Estimates from a network trained on simulations (not simulated directly).

ML-r2SCAN+rVV10 run on SnHgTe2As2S3 [P-1] (remark: without LO-TO splitting) finished: highest-frequency Γ mode without LO–TO splitting = 339 cm-1
ML-r2SCAN run on Ni3Sn5Ru2Rh10 [I4/mmm] (remark: without LO-TO splitting) finished: highest-frequency Γ mode without LO–TO splitting = 239 cm-1